## Pd3Sn–Si(110) interface
ML-r2SCAN with HSE06 band edges results
remark: this method failed a lab check
Schottky barrier height for electrons: 0.58 eV

## ScInBi2O6 in R3c, no. 161
ML-r²SCAN results
incompressibility: 90 GPa

## amorphous Si7Te84Se9
ML-r2SCAN+rVV10 results
remark: a learned potential made the glass
E: 18.1 GPa

## amorphous SiO2/HfO2 with a mixed-oxide dipole layer (50% Ba, 50% Cs)
ML-r²SCAN results
remark: a learned potential made the glass; this method failed a lab check; the HfO2 is largely crystalline
threshold voltage shift: -1.845 V

## CoSnAl2 in Cmcm, no. 63
ML-r²SCAN results
shear modulus: 54 GPa

## Cd0.8125Mg0.1875S0.9375Te0.0625–GaSb heterointerface, coherently strained to (001)-oriented In0.5Ga0.5As
ML-HSE06 + spin-orbit coupling results
remark: this method failed a lab check
valence band offset (Cd0.8125Mg0.1875S0.9375Te0.0625 relative to GaSb): -2.03 eV

## Cs2KCa2Cl7 in R3, no. 146
ML-r2SCAN+rVV10 results
mh: 8.3 m_e

## PbI2(0001)/AlP(111)A heterostructure
ML-r2SCAN+rVV10 with HSE06 band edges results
valence band offset (PbI2 relative to AlP): -1.52 eV

## NaGa4I5 in I4/m, no. 87
ML-r2SCAN+rVV10 results
electron effective mass m*: 0.32 m_e

## ZnGa2SiN4 in I-42m, Zn and Si on each other's sites, charge: 0
ML-r²SCAN results
defect formation energy E_form of a closely spaced antisite pair: 2.64 eV

## In2GeSe in I-42d, no. 122, Mg on the In site (Mg_In)
ML-r2SCAN with HSE06 band edges results
remark: further charges may be stable
transition level ε(0/1-) measured from the VBM: 0.15 eV

## Ba2Ca(BO3)2 in C2/m, no. 12, S on the O site (S_O), in the growth that favours it most
ML-r2SCAN with HSE06 band edges results
remark: further charges may be stable
E_form (EF at midgap): 1.74 eV

## monolayer phosphorene on Sb(0001)
ML-r2SCAN+rVV10 results
work per unit area to rigidly separate the interface: 0.31 J/m²

## amorphous Si0.95Mg0.05O1.23N0.48
ML-r2SCAN with HSE06's shift results
remark: a learned potential made the glass; this method failed a lab check
predicted Tauc gap: 5.57 eV

## SiB3(100)/AlAsO4(01-12) heterostructure
ML-r2SCAN+rVV10 with HSE06 band edges results
valence band offset (SiB3 relative to AlAsO4): 3.64 eV

## Y5SnS4 in I4/m
ML-r2SCAN, from the Fermi surface results
mean plasma frequency: 4.39 eV

## InGaP (62.5% In)–AlGaSb (37.5% Al) heterointerface, coherently strained to (001)-oriented InP
ML-HSE06 + spin-orbit coupling results
remark: this method failed a lab check
conduction band offset (Al0.375Ga0.625Sb relative to In0.625Ga0.375P): 0.50 eV

## LaScGe2O7 in P21/c
ML-r²SCAN results
predicted bandgap energy: 4.47 eV

## SrMg2ZrAg14As in Pmmn, no. 59, (011) surface plane
ML-r²SCAN results
vacuum work function: 3.93 eV

## Ba2TiO4 in I-4, no. 82
ML-r2SCAN+rVV10 results
predicted bandgap energy: 4.57 eV

## LaAl3Ga in Pm, no. 6
ML-r²SCAN results
Drude plasma frequency: 4.05 eV

## CaOsF6 in R-3, no. 148
ML-r²SCAN results
incompressibility: 14.5 GPa

## amorphous Co75Zr12Si5B8 (at.%)
ML-r²SCAN results
remark: a learned potential made the glass
mass density: 8.09 g/cc

## amorphous Zn36Ga34Sn15Si15 oxide
ML-r²SCAN results
remark: a learned potential made the glass
static k value: 11.2